Machine-learning estimates for possibly hypothetical materials (not first-principles results)

When the junction between In₀.₃₁₂₅Ga₀.₆₈₇₅As₀.₈₁₂₅Sb₀.₁₈₇₅ and In₀.₆₂₅Al₀.₁₈₇₅Ga₀.₁₈₇₅As (substrate: Ge(110)) is calculated with ML-HSE06+SOC (remark: this method failed a lab check), the barrier height for electrons going from the first layer to the second layer is -0.05 eV.

When the (001) surface of BaLa5Ga2 in Immm is calculated with ML-DFT-r2SCAN, the work function is 2.36 eV.

When the Liᵢ defect in tetragonal Sr₂MgWO₆ is calculated with ML-r²SCAN with HSE06 band edges (remark: further charges may be stable), the donor level (+/0) above Ev is 3.86 eV.

We ran ML-r²SCAN+rVV10 on monolayer Bi2Te3 on TaS2 and found that its ideal work of separation (unrelaxed) is 0.29 J/m^2.

We ran ML-DFT-HSE06 on the Oᵢ defect in Na₃AlB₄O₉ in #131 (remark: further charges may be stable) and found that its donor level (+/0) above Ev is 0.65 eV.

We ran ML-r²SCAN with HSE06 band edges on the Y₅Si₃/H-terminated diamond (001) interface (remark: this method failed a lab check) and found that its Schottky barrier Φn is 3.62 eV.

We ran ML-r²SCAN+rVV10 on Tl₆ICl₅ in #15 and found that its formation enthalpy is -1.09 eV/atom.

We ran ML-DFT-r2SCAN on the (201) surface of MnAs3O4 in Pm-3m and found that its surface energy γ is 0.08 J/m^2.

When Cs2CeCu2Se4 in P-1 is calculated with ML-DFT-HSE06, the estimated energy gap is 1.16 eV.

When the Ta₅B₆/O-terminated diamond (111) interface is calculated with ML-DFT-r2SCAN, the interfacial energy is -4.66 J/m^2.

When Y₁₂Ni₆Pd intermetallic in #204 is calculated with ML-PBEsol+SOC, the electron-phonon resistivity at 300 K is 192 uOhm cm.

When amorphous Zr82Zn18 oxide is calculated with ML-DFT-r2SCAN (remark: a learned potential made the glass), the static dielectric constant is 23.1.